Machine-learning estimates for known or invented materials

ML-r²SCAN run on tetragonal Zn₂SnSiP₄ (I4̄), at 300 K finished: isotopically pure lattice thermal conductivity = 28.7 W m-1 K-1
ML-r2SCAN+rVV10 run on orthorhombic Be₃STe₂ (Cmcm), temperature: 300 finished: Tr(κL)/3 of the isotopically pure material at 300 K (BTE, r2SCAN functional) = 19.9 W m-1 K-1
ML-r2SCAN+rVV10 run on CsKZrSe3 (C2/c), at 300 K finished: isotopically pure lattice thermal conductivity = 0.58 W m-1 K-1
ML-r²SCAN run on EuHf2O4N (P4/mmm), at 300 K finished: isotopically pure lattice thermal conductivity = 8.6 W m-1 K-1
ML-r²SCAN run on SrSb2O6 (P-31m), at 300 K finished: isotopically pure lattice thermal conductivity = 10.7 W m-1 K-1
ML-r²SCAN run on orthorhombic FeSbO₅ (P2₁2₁2₁) finished: Tr(κL)/3 of the isotopically pure material at 300 K (BTE, r2SCAN functional) = 4.3 W m-1 K-1
ML-r2SCAN+U run on trigonal CoPdAsO₆ (P3̄1c), at 300 K finished: isotopically pure lattice thermal conductivity = 22.1 W m-1 K-1
ML-r²SCAN run on monoclinic CH₄NaO₇P₂Sm (P2₁/c), at 300 K finished: isotopically pure lattice thermal conductivity = 1.62 W m-1 K-1
ML-r²SCAN run on hexagonal Ho₃AgSiS₇ (P6₃), at 300 K finished: isotopically pure lattice thermal conductivity = 1.60 W m-1 K-1
ML-r²SCAN run on monoclinic GeTeO₅ (C2/c), temperature: 300 finished: Tr(κL)/3 of the isotopically pure material at 300 K (BTE, r2SCAN functional) = 9.9 W m-1 K-1
ML-r²SCAN run on monoclinic Cs₂CoNiF₁₀ (C2/c), temperature: 300 finished: Tr(κL)/3 of the isotopically pure material at 300 K (BTE, r2SCAN functional) = 0.66 W m-1 K-1
ML-r2SCAN+rVV10 run on hexagonal CsLaTe₂ (P6₃/mmc), at 300 K finished: isotopically pure lattice thermal conductivity = 1.88 W m-1 K-1
ML-r2SCAN+U+rVV10 run on triclinic MgCrGe₂F₈ (P1̄), at 300 K finished: isotopically pure lattice thermal conductivity = 2.23 W m-1 K-1
ML-r2SCAN+rVV10 run on Sr2PaN3 (C2/m), at 300 K finished: isotopically pure lattice thermal conductivity = 5.4 W m-1 K-1
ML-r2SCAN+rVV10 run on triclinic Mg₂Al₄ZnNiSe₄S₆ (P1̄), at 300 K finished: isotopically pure lattice thermal conductivity = 5.1 W m-1 K-1
ML-r²SCAN run on monoclinic LaBTe₃ (P2₁/m), at 300 K finished: isotopically pure lattice thermal conductivity = 0.85 W m-1 K-1